{"formula": "CaNbF6", "sg": "C2/m, No. 12", "xc": "ML-r²SCAN", "remark": "without LO-TO splitting", "highest Γ-point phonon frequency [1/cm]": 631}
{"formula": "non-crystalline Zr0.68Y0.16Si0.16Ox", "xc": "ML-r²SCAN", "remark": "a learned potential made the glass", "zero-frequency dielectric constant": 19.2}
{"formula": "BiMg2O2", "sg": "Immm, No. 71", "xc": "ML-r²SCAN", "bulk elastic modulus [GPa]": 78}
{"formula": "Ba5YO6", "sg": "C2/m, No. 12", "case": "(001) slab", "xc": "ML-r²SCAN", "surface energy σ [J/m^2]": 0.41}
{"formula": "As2SO4", "sg": "R-3m, No. 166", "xc": "ML-r²SCAN+rVV10", "ΔEf [eV/atom]": -1.03}
{"formula": "ZrS2 monolayer in contact with Sn(100)", "xc": "ML-r²SCAN+rVV10 with HSE06 band edges", "remark": "this method failed a lab check", "n-type SBH [eV]": 0.32}
{"formula": "amorphous Mo62Sr14B13Zr11 oxynitride with 26% N", "xc": "ML-r²SCAN+rVV10", "remark": "a learned potential made the glass", "mass density [g/cc]": 5.05}
{"formula": "K0.5Ag0.5NbO3/KNbO3 on Y0.5Bi0.5ScO3(001)", "xc": "an ML model of a dielectric-dependent hybrid with spin–orbit coupling", "remark": "this method failed a lab check", "valence-band offset (K0.5Ag0.5NbO3 minus KNbO3) [eV]": 0.25}
{"formula": "Al0.6875Ga0.3125P/Al0.875Ga0.125P on GaAs(001)", "xc": "ML-HSE06 with spin–orbit coupling", "remark": "this method failed a lab check", "conduction-band offset (Al0.875Ga0.125P minus Al0.6875Ga0.3125P) [eV]": -0.09}
{"formula": "non-crystalline Ga–Ge–Te–S (16 at.% Ga, 34 at.% Ge, 28 at.% Te and 22 at.% S)", "xc": "ML-r²SCAN with HSE06's shift", "remark": "a learned potential made the glass; this method failed a lab check", "predicted optical gap E_opt from Tauc extrapolation [eV]": 0.69}
{"formula": "CuGaS2", "sg": "Pca21, No. 29", "xc": "ML-HSE", "predicted energy gap [eV]": 2.22}
{"formula": "β-Ga1.25Al0.75O3/β-Al0.25In0.25Sc1.5O3 heterostructure, (−201) orientation, at the in-plane lattice constant of β-Al0.25Ga1.75O3", "xc": "an ML model of a dielectric-dependent hybrid with spin–orbit coupling", "remark": "this method failed a lab check", "valence-band offset (β-Al0.75Ga1.25O3 minus β-Al0.25In0.25Sc1.5O3) [eV]": -0.22}